Task: estimate the ML-r2SCAN meta-GGA result for Pt₄SbGe₃ in Pm, monoclinic.
Answer: density of states at the Fermi level 0.270 per eV per atom

Q: What does ML-r2SCAN meta-GGA give for ZrCoIn₅ in P4/mmm, tetragonal?
A: The density of states at the Fermi level is 0.389 per eV per atom.

Task: estimate the ML-r2SCAN meta-GGA result for Zn₃NbMn₈ in Pbam, orthorhombic.
Answer: density of states at the Fermi level 0.570 per eV per atom

Task: estimate the ML-r2SCAN meta-GGA result for Zr6IrSn in Pm-3.
Answer: density of states at the Fermi level 1.19 per eV per atom

Q: What does ML-r2SCAN meta-GGA give for Ca₃Al₁₁ in Immm, orthorhombic?
A: The density of states at the Fermi level is 0.365 per eV per atom.

Q: What does ML-r2SCAN meta-GGA give for Y₂Rh₁₂Cu₇ in P-3, trigonal?
A: The density of states at the Fermi level is 0.88 per eV per atom.

Q: What does ML-r2SCAN meta-GGA give for LaIr₃Ge₂ in Imma, orthorhombic?
A: The density of states at the Fermi level is 0.208 per eV per atom.

Task: estimate the ML-r2SCAN meta-GGA result for Y2Pt3AgGa4 in P-4m2.
Answer: density of states at the Fermi level 0.504 per eV per atom